The following values are all machine-learning estimates of the named functional's results, rather than calculations or measurements. Some random noise has been added.

In the ML-HSE06 description of a single Au atom replacing Zn and one S atom in place of a host O atom side by side in wurtzite ZnO (remark: all defects neutral), the pairwise binding energy is 1.05 eV.
For monoclinic HfO2 containing the As-on-O substitution and a single Ru atom replacing Hf as nearest neighbours (remark: all defects neutral), the ML-HSE06 defect-pair binding energy is about 2.6 eV.
For reference, the ML-HSE06 neutral binding energy (referenced to the two isolated neutral defects, positive if pairing is favoured) for the nearest-neighbour pair of an interstitial Cu atom and an extra Nb atom between lattice sites in zinc-blende ZnTe is 0.54 eV.
The ML-HSE06 number for the pair stabilization energy (energy saved by combining two neutral defects into a neutral complex) of a defect pair in bixbyite Sc2O3 with one H atom in place of a host O atom next to Ag at a site normally held by Sc is about 2.0 eV.
In the ML-HSE06 description of the nearest-neighbour pair of C substituting for Sn and an extra Au atom between lattice sites in SnO (P4/nmm), the neutral-pair binding energy (positive when the pair is more stable than its separate neutral parts) is 1.37 eV.
For the defect-pair binding energy (all species neutral, positive for attraction) for the Sc-on-Mo substitution directly beside substitutional P on the Mo site in monolayer MoS2, the ML-HSE06 value is about 1.11 eV.
For a system consisting of the Al_i defect paired with a single Cd atom replacing Sr at nearest-neighbour distance in tetragonal SrTiO3, the ML-HSE06 binding energy (separated minus paired, all defects neutral) is 2.84 eV.
The ML-HSE06 data give the binding energy (neutral pair relative to its separate neutral parts, positive if bound) for one vanadium atom in an interstitial position in the first coordination shell of a single Sc atom replacing Sr in SrTiO3 as 2.32 eV.
Property: pair binding energy; system: the 1NN complex of the Pd-on-Sc substitution with a single Te atom replacing O in bixbyite Sc2O3 (remark: all defects neutral); ML-HSE06 value: about 3.1 eV.
The ML-HSE06 data give the pair stabilization energy (energy saved by combining two neutral defects into a neutral complex) for bixbyite In2O3 containing one Na atom in an interstitial position and the Co_i defect as nearest neighbours as 0.49 eV.
If you need the defect-pair binding energy (all species neutral, positive for attraction) for a complex of an added Cu atom on top of the layer and a single Ru atom replacing W at nearest-neighbour separation in monolayer WS2, ML-HSE06 gives 1.9 eV.
Modelling WS2 (P63/mmc) with the Ru interstitial sitting right next to a single Ru interstitial with ML-HSE06, one finds that the pair binding strength (energy by which the neutral pair lies below its separate neutral constituents) is 1.2 eV.
ML-HSE06 predicts the neutral-pair binding energy for a defect pair in bixbyite Y2O3 with Se on the O sublattice next to interstitial Au to be 1.0 eV.
Next is the first-neighbour pair formed by the Sb_C substitutional defect and Sc at an interstitial site in 4H-SiC, where ML-HSE06 puts the pair dissociation energy (energy needed to split the neutral pair into isolated neutral defects) at 0.33 eV.
This section concerns a defect pair in 4H-SiC with Br substituting for C next to the P_C substitutional defect, whose neutral-pair binding energy (positive when the pair is more stable than its separate neutral parts) in ML-HSE06 is 0.79 eV.
